Estimates for ideal, clean interfaces

compound	method	remark	result
hcp Er(101̄0)/trigonal Ta₂C(0001) interface	estimated r²SCAN+rVV10	-	separation work 3.5 J m⁻²
cubic LaH₂(111)/tetragonal YSi₂(001) interface	estimated r²SCAN+rVV10	-	separation work 1.85 J m⁻²
fcc Pt(100)/rhombohedral RbLaS₂(101̄4) interface	estimated r²SCAN+rVV10	this method failed a lab check: work of separation	separation work 1.61 J m⁻²
hexagonal WC(101̄0)/hexagonal Nd₂O₃(0001) interface	estimated r²SCAN+rVV10	this method failed a lab check: work of separation	separation work 1.58 J m⁻²
N-terminated tungsten carbide-type TaN(101̄2) covered by Na(110)	estimated r²SCAN+rVV10	this method has passed no lab check, and failed one on pairs that react	ideal work of separation (W_sep) 1.36 J m⁻²
rock-salt GdSb(100)/cubic BaSnO₃(110) interface	estimated r²SCAN+rVV10	this method failed a lab check: work of separation	separation work 1.74 J m⁻²
cubic HoTl(100)/cubic YIr₂(111) interface	estimated r²SCAN+rVV10	-	separation work 3.75 J m⁻²
Fm-3m Ir2P(110) on P42/mnm NiF2(100)	estimated r²SCAN+rVV10	this method failed a lab check: work of separation	separation work 0.62 J m⁻²
Pd-terminated PdCoO₂(0001) covered by In(101)	estimated r²SCAN+rVV10	this method has passed no lab check, and failed one on pairs that react	ideal work of separation (W_sep) 3.59 J m⁻²
monoclinic Nb₂Se(001)/tetragonal CuAu(110) interface	estimated r²SCAN+rVV10	-	separation work 1.51 J m⁻²
hexagonal TaB₂(0001)/orthorhombic BaCO₃(100) interface	estimated r²SCAN+rVV10	this method failed a lab check: work of separation	separation work 1.26 J m⁻²
rhombohedral Ba₂BiSbO₆(112̄0)/tetragonal GeO₂(100) interface	estimated r²SCAN+rVV10	-	separation work 1.1 J m⁻²
P6/mmm HfB2(11-20) on Fm-3m NiSi2(111)	estimated r²SCAN+rVV10	-	separation work 2.95 J m⁻²
cubic Nb₃Ge(100)/rhombohedral CsGeI₃(112̄0) interface	estimated r²SCAN+rVV10	this method failed a lab check: work of separation	separation work 1.73 J m⁻²
tetragonal Ta₂B(001)/cubic ScPt(110) interface	estimated r²SCAN+rVV10	-	separation work 3.58 J m⁻²
hexagonal VB₂(101̄1)/CaCu5-type YCo₅(101̄0) interface	estimated r²SCAN+rVV10	-	separation work 3.97 J m⁻²
C2/m Ni3Sn4(001) on Cmcm Sr3Sn2O7(100)	estimated r²SCAN+rVV10	this method failed a lab check: work of separation	separation work 0.85 J m⁻²
cubic CoSi₂(111)/cubic KCl(100) interface	estimated r²SCAN+rVV10	this method failed a lab check: work of separation	separation work 0.39 J m⁻²
cubic HoTe(100)/tetragonal KInTe₂(110) interface	estimated r²SCAN+rVV10	this method failed a lab check: work of separation	separation work 0.58 J m⁻²
TiO₂(101) (I4₁/amd)/γ-Sr₂GeSe₄(100) interface	estimated r²SCAN+rVV10	-	separation work 0.61 J m⁻²
orthorhombic W₂C(101)/cubic V₃Sn(111) interface	estimated r²SCAN+rVV10	-	separation work 5.62 J m⁻²
Al(111) on Ni2B(112) (CuAl2 structure)	estimated r²SCAN+rVV10	this method has passed no lab check, and failed one on pairs that react	ideal work of separation (W_sep) 4.05 J m⁻²
fcc Au(111)/cubic YB₁₂(110) interface	estimated r²SCAN+rVV10	-	separation work 2.39 J m⁻²
cubic Cu₃VS₄(110)/cubic ScPdSb(110) interface	estimated r²SCAN+rVV10	-	separation work 1.24 J m⁻²